Estimated by a model fitted to DFT

Formula	Method	Remark	Work of separation W_sep [J m⁻²]
P63/mmc Ti2GaC(0001) on I4/mmm Ba4As2O(101)	surrogate r2SCAN+rVV10	this method failed a lab check: work of separation	1.54
Pnma Pd3B(010)/R-3m B13C2(0001)	surrogate r2SCAN+rVV10	-	3.64
Pnma MoGe2(001) on P63/mmc Os(10-10)	surrogate r2SCAN+rVV10	-	4.51
Pm-3m HoTl(100)/R-3m diyttrium carbide (10-14)	surrogate r2SCAN+rVV10	-	2.26
Pbam Ru5Si3(100)/P-6m2 tantalum nitride (11-20)	surrogate r2SCAN+rVV10	-	4.17
I4/mmm TiGa3(001)/P63/mmc lanthanum(0001)	surrogate r2SCAN+rVV10	-	2.63
R3c BiAlO3(11-20) on P63mc AlN(11-20)	surrogate r2SCAN+rVV10	-	2.77
silver(111)–Si-terminated cobalt monosilicide (111) (FeSi structure) interface	surrogate r2SCAN+rVV10	this method has passed no lab check, and failed one on pairs that react	2.37
ruthenium(0001)–alumina(100) (β-gallia structure) interface	surrogate r2SCAN+rVV10	this method failed a lab check: a work of adhesion's change between two substrates	0.8
P-4m2 AlInAs2(001) [zincblende (100)] on I-42d ZnSnAs2(100)	surrogate r2SCAN+rVV10	-	1.99
Fm-3m lead(111)/P-3m1 platinum disulfide (0001)	surrogate r2SCAN+rVV10	this method failed a lab check: work of separation	0.69
P-6m2 molybdenum monocarbide (10-10)/Fm-3m silver bromide (100)	surrogate r2SCAN+rVV10	this method failed a lab check: work of separation	1.15
P63/mmc thulium(10-11)/Fm-3m hafnium nitride (100)	surrogate r2SCAN+rVV10	-	2.49
Pm-3n niobium-tin(100)/C2221 Y3TaO7(010)	surrogate r2SCAN+rVV10	this method failed a lab check: work of separation	1.67
Pm-3m LaMg(110)/I4/mcm dimolybdenum boride (001)	surrogate r2SCAN+rVV10	-	2.92
Imm2 SrSi6N8(010)/R3m potassium nitrate (11-20)	surrogate r2SCAN+rVV10	-	0.94
Pm-3m SrHg(100) on P-3m1 Sm2O2Se(01-11)	surrogate r2SCAN+rVV10	this method failed a lab check: work of separation	1.49
P63/mmc titanium monoselenide (10-10)/P-4m2 CdZnTe2(100) [zincblende (110)]	surrogate r2SCAN+rVV10	this method failed a lab check: work of separation	0.36
Fd-3m magnesium indium sulfide (100)/P4/nmm tungsten trioxide (001)	surrogate r2SCAN+rVV10	-	0.94
P42/mnm MoO2(100) on P-3m1 MgCl2(0001)	surrogate r2SCAN+rVV10	this method failed a lab check: work of separation	0.14
Fm-3m actinium dihydride (111)/Pm-3m trinickel silicide (110)	surrogate r2SCAN+rVV10	-	2.99
I4/mmm molybdenum disilicide (001)/P213 iron monosilicide (100)	surrogate r2SCAN+rVV10	this method failed a lab check: work of separation	4.52
P63/mmc niobium gallium carbide (0001)/I41/amd BaCu2O2(100)	surrogate r2SCAN+rVV10	this method failed a lab check: work of separation	2.16
P4/mmm iron platinum (001)/P21/m hexaindium heptasulfide (101)	surrogate r2SCAN+rVV10	this method failed a lab check: work of separation	2.77
P-62m Pt2Ge(10-11)/Fm-3m rhodium(110)	surrogate r2SCAN+rVV10	-	3.81
Fm-3m rubidium bromide (100)/R-3c gallium oxide (10-11)	surrogate r2SCAN+rVV10	-	0.45
Fm-3m Au(100) on P63mc KSnAs(10-10)	surrogate r2SCAN+rVV10	this method failed a lab check: work of separation	1.22
Imma barium metaplumbate (121)/Pnma strontium zirconate (010)	surrogate r2SCAN+rVV10	-	1.36
CuPd(110) on LiAlO2(100) (γ-LiAlO2 structure)	surrogate r2SCAN+rVV10	this method failed a lab check: a work of adhesion's change between two substrates	0.76
Fm-3m hafnium nitride (100)/I4/mcm rubidium azide (001)	surrogate r2SCAN+rVV10	this method failed a lab check: work of separation	0.95
P4/mmm NbRu(110)/Cmcm hafnium pentatelluride (021)	surrogate r2SCAN+rVV10	-	2.19
Rh(001) on LiGaO2(010) (β-NaFeO2 structure)	surrogate r2SCAN+rVV10	this method failed a lab check: a work of adhesion's change between two substrates	1.78